Machine-learning estimates, not calculations

surrogate HSE06 run on crystalline InGaZnO4, with Ga and Zn ordered in rows, Zr on the In sublattice adjacent to one B atom in place of a host Ga atom (remark: shallow levels aren't counted) finished: E(+2/+1) − E_VBM = 0.01 eV
ML-predicted r2SCAN run on bixbyite Sc2O3, +2 state of Mn on interstitial sites finished: energy barrier for diffusion (excluding formation) = 1.12 eV